Values estimated by a neural network (not calculations)

Formula, Space group, Theory, Remark, Highest phonon wavenumber at q = 0 (without LO–TO splitting) [cm^-1]
C14H14N4O4Zn, P1, ML-r²SCAN+rVV10, without LO-TO splitting, 3399
SrO2, C2/c, ML-r2SCAN meta-GGA, without LO-TO splitting, 893